* Co2IrPt2Rh2(2 0 -1) surface in #12: ML-DFT-PBEsol surface energy 2.4 J/m²
* Sc3In3TeSe4S in P21/c: ML-r²SCAN+rVV10 electron effective mass 0.8 electron masses
* PtScSn3(1 1 2) surface in #107: ML-RPBE adsorption energy of CO by RPBE -0.8 eV
* I4/mmm ZrAl3(001) on P63mc AlN(10-10): ML-r²SCAN+rVV10 with HSE06 band edges (remark: this method failed a lab check) electron barrier 2.5 eV
* IrNa2O4Rb in #10: ML-r²SCAN+U hole mass 5 m_e
* Mg2SN in P63/mmc, (21-30) surface: ML-DFT (r2SCAN) adsorption energy of CO by r2SCAN -1.3 eV
* ordered SiTe0.375Se0.125S1.5 in #12, Nb_Si center: ML-hybrid DFT (HSE06) (remark: further charges may be stable) transition level above valence band (+1/0) 0.8 eV
* Ca3(AsO4)2 in P21/c: ML-r²SCAN+rVV10 electron effective mass 0.5 electron masses
* Y6SiSe3S2 in C2/m: ML-DFT (r2SCAN) estimated band gap 0.0 eV
* melt-quenched amorphous SrO-MgO-ZrO2 (molar ratio 40:32:28): ML-r²SCAN+rVV10 (remark: a learned potential made the glass) formation energy -3.2 eV/atom
* melt-quenched amorphous P2O5-SiO2-In2O3-BaO (molar ratio 31.2:30.4:13.8:24.6): ML-DFT (r2SCAN) (remark: a learned potential made the glass) static dielectric constant 8
* manganese monosilicide (MnSi) in #194: ML-DFT (r2SCAN) plasma frequency 4.8 eV
* Ti(0001)/ML α-In2Se3 (tetrahedral In down) contact: ML-r²SCAN+rVV10 unrelaxed work of separation 6.1 J/m²
* PmYO3 in I4/mcm: ML-DFT (r2SCAN) (remark: 4f levels left out) estimated band gap 3.2 eV
* Ti3Pt/AlP(110) Schottky junction: ML-DFT (r2SCAN) interface energy 0.4 J/m²
* melt-quenched amorphous SiO2-Al2O3-HfO2 (molar ratio 69:19:11.9): ML-r²SCAN+rVV10 (remark: a learned potential made the glass) Young's modulus 84 GPa